{"formula": "Ba10Mn12AlIn", "sg": "P2/m", "xc": "ML-r2SCAN", "Drude plasma frequency [eV]": 1.21}
{"formula": "ScRuIn", "sg": "P-62m", "xc": "ML-r2SCAN", "Drude plasma frequency [eV]": 2.85}
{"formula": "ZrPdCuSi", "sg": "F-43m", "xc": "ML-r2SCAN", "Drude plasma frequency [eV]": 4.79}
{"formula": "V3W4Co", "sg": "P4/mmm", "xc": "ML-r2SCAN", "Drude plasma frequency [eV]": 4.67}
{"formula": "MgHf5Rh6", "sg": "P222", "xc": "ML-r2SCAN", "Drude plasma frequency [eV]": 3.98}
{"formula": "Ti2IrSn", "sg": "P4/mmm", "xc": "ML-r2SCAN", "Drude plasma frequency [eV]": 3.83}
{"formula": "CaMg9Al16Pt2", "sg": "Fmm2", "xc": "ML-r2SCAN", "Drude plasma frequency [eV]": 4.31}
{"formula": "Y4NiIr3", "sg": "Pmmm", "xc": "ML-r2SCAN", "Drude plasma frequency [eV]": 4.56}
{"formula": "LaIrGe2", "sg": "P2_1/m", "xc": "ML-r2SCAN", "Drude plasma frequency [eV]": 3.86}
{"formula": "Ba7Au4Zn", "sg": "Cm", "xc": "ML-r2SCAN", "Drude plasma frequency [eV]": 1.79}
{"formula": "Ta4Se7O", "sg": "P-3m1", "xc": "ML-r2SCAN, from the Fermi surface", "average plasma frequency ωp [eV]": 2.37}
{"formula": "BaCoRhSb", "sg": "P4/m", "xc": "ML-r2SCAN", "Drude plasma frequency [eV]": 2.33}
{"formula": "Nb6GaSn", "sg": "Amm2", "xc": "ML-r2SCAN", "Drude plasma frequency [eV]": 3.22}
{"formula": "Ti2NB2", "sg": "I4/mmm", "xc": "ML-r2SCAN", "Drude plasma frequency [eV]": 4.92}
{"formula": "GdAgAs2", "sg": "P4/nmm", "xc": "ML-r2SCAN", "Drude plasma frequency [eV]": 4.78}
{"formula": "Nb2Rh3Pt3", "sg": "P-6m2", "xc": "ML-r2SCAN", "Drude plasma frequency [eV]": 3.29}
{"formula": "SrPd2SnAs", "sg": "P4/nmm", "xc": "ML-r2SCAN", "Drude plasma frequency [eV]": 4.67}
{"formula": "ErCr4Mg8", "sg": "I4/mmm", "xc": "ML-r2SCAN", "Drude plasma frequency [eV]": 2.56}
{"formula": "ZrPdPtMo", "sg": "F-43m", "xc": "ML-r2SCAN", "Drude plasma frequency [eV]": 4.93}
{"formula": "Ca5B2P6", "sg": "Pbam", "xc": "ML-r2SCAN+rVV10", "Drude plasma frequency [eV]": 0.98}
{"formula": "Sc5RuGa2", "sg": "Pbam", "xc": "ML-r2SCAN", "Drude plasma frequency [eV]": 2.13}
{"formula": "Pd6GaSn", "sg": "Pbca", "xc": "ML-r2SCAN", "Drude plasma frequency [eV]": 3.79}
{"formula": "GdCu2", "sg": "Cmcm", "xc": "ML-r2SCAN", "Drude plasma frequency [eV]": 3.90}
{"formula": "Sc2Rh3Si", "sg": "P63/mmc", "xc": "ML-r2SCAN", "Drude plasma frequency [eV]": 3.60}